{"compound": "orthorhombic thulium hafnium oxide Tm2HfO5", "space_group": "Cmcm", "method": "ML-PBE0", "εs": 10.8}
{"compound": "trigonal Cs2ZrAs2O6", "space_group": "P-3m1", "method": "ML-r²SCANh", "εs": 11.3}
{"compound": "tetragonal zinc indium chromium oxide ZnInCrO4", "space_group": "P4_122", "method": "ML-r²SCAN+U and HSE06", "εs": 10.0}
{"compound": "orthorhombic ordered Mg0.5Zn0.5S", "space_group": "Pmc2_1", "method": "ML-r²SCAN and r²SCAN+rVV10", "εs": 7.3}